Estimates for ideal, clean interfaces

- YZn (100) on ScSe (100): ML-r2SCAN+rVV10 work of separation 1.56 J/m²
- Al (100) on Ni3S2 (10-11): ML-r2SCAN+rVV10 work of separation 2.03 J/m²
- R-3m PdCoO2(0001) on I-4 Zr3Te(101): ML-r2SCAN+rVV10 work of separation 4.49 J/m²
- Rh (100) on GaP (110): ML-r2SCAN+rVV10 (remark: this method failed a lab check: work of separation) work of separation 3.7 J/m²